Surrogate-model predictions

{"compound": "NaCl(100)/SnF₃(100)", "method": "ML-predicted r2SCAN+rVV10", "work of separation (WoS) [J/m²]": 0.3}
{"compound": "TiAl₃(112)/Zr₂Si(101)", "method": "ML-predicted r2SCAN+rVV10", "work of separation (WoS) [J/m²]": 3.02}
{"compound": "YNbO₄(010)/Ca₂Sn(001)", "method": "ML-predicted r2SCAN+rVV10", "work of separation (WoS) [J/m²]": 1.04}
{"compound": "Pm-3n Mo3Si(100) on Pm-3m Pd3Sn(100)", "method": "ML-predicted r2SCAN+rVV10", "work of separation (WoS) [J/m²]": 4.33}
{"compound": "monoclinic tungsten trioxide-type WO₃(001) with a Ta(110) overlayer", "method": "ML-predicted r2SCAN+rVV10", "remark": "this method failed a lab check: a work of adhesion's change between two substrates", "interfacial cleavage energy [J/m²]": 2.87}
{"compound": "BaNb₄O₆(001)/PdSe₂(001)", "method": "ML-predicted r2SCAN+rVV10", "remark": "this method failed a lab check: work of separation", "work of separation (WoS) [J/m²]": 1.06}
{"compound": "valentinite-type Sb₂O₃(100) with a Tl(0001) overlayer", "method": "ML-predicted r2SCAN+rVV10", "remark": "this method failed a lab check: a work of adhesion's change between two substrates", "interfacial cleavage energy [J/m²]": 0.22}
{"compound": "BN(0001) (layered boron nitride type) with an Os(0001) overlayer", "method": "ML-predicted r2SCAN+rVV10", "remark": "this method failed its lab check", "interfacial cleavage energy [J/m²]": 0.5}
{"compound": "HgIn(101̄4)/Cu₂SnTe₃(010)", "method": "ML-predicted r2SCAN+rVV10", "work of separation (WoS) [J/m²]": 0.75}
{"compound": "Ti₃AlC(100)/ThCl₄(001)", "method": "ML-predicted r2SCAN+rVV10", "remark": "this method failed a lab check: work of separation", "work of separation (WoS) [J/m²]": 1}
{"compound": "Zr₅Al₃C(101̄1)/Pa(101)", "method": "ML-predicted r2SCAN+rVV10", "work of separation (WoS) [J/m²]": 3.5}
{"compound": "BiOBr(001)/NdOCl(001)", "method": "ML-predicted r2SCAN+rVV10", "work of separation (WoS) [J/m²]": 0.53}
{"compound": "Cr(110)/Bi₂O₂Te(103)", "method": "ML-predicted r2SCAN+rVV10", "remark": "this method failed a lab check: work of separation", "work of separation (WoS) [J/m²]": 2.5}
{"compound": "P63/mcm Nb5N6(10-10) on Fm-3m LaBi(100)", "method": "ML-predicted r2SCAN+rVV10", "work of separation (WoS) [J/m²]": 2.14}
{"compound": "HfRu(100)/MgTa₂O₆(100)", "method": "ML-predicted r2SCAN+rVV10", "remark": "this method failed a lab check: work of separation", "work of separation (WoS) [J/m²]": 2.44}
{"compound": "YB₆(110)/HfH₂(112)", "method": "ML-predicted r2SCAN+rVV10", "work of separation (WoS) [J/m²]": 2.81}
{"compound": "P63/mmc PtSn(10-10) on I4/mmm TiGa3(101)", "method": "ML-predicted r2SCAN+rVV10", "work of separation (WoS) [J/m²]": 2.02}
{"compound": "ZrTe(101̄1)/MoO₃(100)", "method": "ML-predicted r2SCAN+rVV10", "remark": "this method failed a lab check: work of separation", "work of separation (WoS) [J/m²]": 2.67}
{"compound": "RbCl(100)/KZnF₃(100)", "method": "ML-predicted r2SCAN+rVV10", "work of separation (WoS) [J/m²]": 0.41}
{"compound": "Mn₂Au(001)/NaScO₂(101̄4)", "method": "ML-predicted r2SCAN+rVV10", "remark": "this method failed a lab check: work of separation", "work of separation (WoS) [J/m²]": 1.82}
{"compound": "NiS(022̄1)/Nb₄O₅(100)", "method": "ML-predicted r2SCAN+rVV10", "work of separation (WoS) [J/m²]": 3.37}
{"compound": "Pm-3m LaPd3(110) on I41md NbP(101)", "method": "ML-predicted r2SCAN+rVV10", "work of separation (WoS) [J/m²]": 3.27}
{"compound": "NbIr₃(100)/tetragonal YSi₂(103)", "method": "ML-predicted r2SCAN+rVV10", "work of separation (WoS) [J/m²]": 5.39}
{"compound": "WC(101̄1)/WB₂(101̄2)", "method": "ML-predicted r2SCAN+rVV10", "work of separation (WoS) [J/m²]": 4.71}
{"compound": "Au(111)/Cd(0001)", "method": "ML-predicted r2SCAN+rVV10", "work of separation (WoS) [J/m²]": 2}
{"compound": "P63/mmc Os(0001) on I-42d AgAlSe2(101)", "method": "ML-predicted r2SCAN+rVV10", "remark": "this method failed a lab check: work of separation", "work of separation (WoS) [J/m²]": 1.78}
{"compound": "Fm-3m Au(110) on P-3m1 Ag2F(10-10)", "method": "ML-predicted r2SCAN+rVV10", "work of separation (WoS) [J/m²]": 1.66}
{"compound": "HfN(100)/W₅Si₃(100)", "method": "ML-predicted r2SCAN+rVV10", "work of separation (WoS) [J/m²]": 2}
{"compound": "ZrIr₃(111)/AuSn₄(010)", "method": "ML-predicted r2SCAN+rVV10", "work of separation (WoS) [J/m²]": 2.63}
{"compound": "P6/mmm SrPd5(0001) on P4/mmm CoPt(100)", "method": "ML-predicted r2SCAN+rVV10", "work of separation (WoS) [J/m²]": 3.78}
{"compound": "HoHg(100)/ZrSi₂(010)", "method": "ML-predicted r2SCAN+rVV10", "work of separation (WoS) [J/m²]": 3.69}
{"compound": "hexagonal MoTe₂(0001)/NaRhO₂(0001)", "method": "ML-predicted r2SCAN+rVV10", "work of separation (WoS) [J/m²]": 0.57}